These calculated values have been blurred a little, so none is exact

Q: What does approximate HSE06 give for the 1NN complex of the F-on-O substitution with Si occupying one Hf site in monoclinic HfO2?
A: The association energy for F_O(+1) + Si_Hf(0) → F_O–Si_Hf(+1) is 0.5 eV.

Q: What does approximate HSE06 give for the first-neighbour pair formed by Zn substituting for Ga and a single Zn atom replacing Ga in zinc-blende GaAs in F-43m?
A: The reaction energy gain for Zn_Ga(-1) + Zn_Ga(-1) → Zn_Ga–Zn_Ga(-2) is -0.39 eV.